Estimates only: a machine-learned model predicted what each named method would give, and no value below is a calculation or measurement. Some random noise has been added.

Based on estimated DFT-r2SCAN, the energy of segregation (dopant at the optimal interface site minus dopant in the semiconductor) for substitutional Sb at the interface between AgZn (relaxed from COD 9008800) and Si(111) (remark: an idealized interface) is estimated at -1.8 eV.
Applied to the Ti_i defect at an interface site in the CaSi/SiGe(001) stack (remark: an idealized interface), estimated DFT-r2SCAN gives the interface segregation energy (lowest-energy interface site minus semiconductor bulk site) as -0.63 eV.
Within estimated DFT-r2SCAN, the dopant segregation energy (best interface site relative to the semiconductor interior, negative if the interface is preferred) for one Ge atom in place of a host Si atom sitting between the Hf2Ni film and the Si(001) surface (remark: an idealized interface) comes to 0.0 eV.
For one Co atom in an interstitial position placed at the Sr (fcc)-on-Si(111) interface (remark: an idealized interface), estimated DFT-r2SCAN gives the best-site segregation energy as -2.4 eV.
The estimated DFT-r2SCAN result for the solute segregation energy (energy with the dopant at its preferred interface site less that with it in the semiconductor) of an interface between Mg2La (relaxed from COD 2206344) and Si(111) containing an extra Pd atom between lattice sites (remark: an idealized interface) is -1.80 eV.
